# Approximate values from a learned model (not calculations)

When Ge on Sb's site in HgGa4Sb4Se (space group R3m) is calculated with ML-HSE06 (remark: further charges may be stable), the transition level above valence band (0/-1) is 0.00 eV.
When an Yb dopant on a La site in LaYO₃ (space group Pnma, orthorhombic) is calculated with ML-HSE06 (remark: further charges may be stable), the transition level above valence band (+1/0) is 0.75 eV.
When Ca₂B₂O₅ (space group P2₁/c, monoclinic) is calculated with ML-HSE06, the estimated band gap is 6.55 eV.
When the In_Bi + Bi_In antisite pair in InBiSe₃ (space group Pnma, orthorhombic) (charge: 0) is calculated with ML-r²SCAN+rVV10, the energy to exchange two nearby atoms is 1.15 eV.
When amorphous Si–Ta–Al–O–N (15.2 at.% Si, 15.2 at.% Ta, 5 at.% Al, 42 at.% O and 22.6 at.% N) is calculated with an ML model of a learned potential, the density is 5.13 g/cm³.
When Si2Te (space group C2/m) is calculated with ML-r2SCAN, the plasma frequency is 1.83 eV.
We ran ML-r2SCAN on the (112̄0) surface of In₃FeO₆ (space group R3̄, rhombohedral) (from the bulk band edges) and found that its ionization energy is 5.89 eV.
We ran ML-r2SCAN on the Zn_Ni + Ni_Zn antisite pair in Gd₂Ni₂Zn (space group P4/mbm, tetragonal) (charge: 0) and found that its energy to exchange two nearby atoms is 0.78 eV.
We ran ML-r²SCAN+rVV10 with HSE06 band edges on NaCl(100) covered by V₂GaC(0001) (remark: this method failed a lab check) and found that its electron barrier is 1.16 eV.
When the Ag₃In/N-terminated diamond(001) contact is calculated with ML-r²SCAN with HSE06 band edges (remark: this method failed a lab check), the electron barrier is 3.32 eV.
When amorphous GeSbTeSe (atomic ratio Ge:Sb:Te:Se = 46:8:18:28) is calculated with an ML model of a learned potential, the density is 5.04 g/cm³.
We ran ML-r2SCAN on amorphous Si68Ti32 oxynitride with 33% N (remark: a learned potential made the glass) and found that its formation energy is -2.25 eV/atom.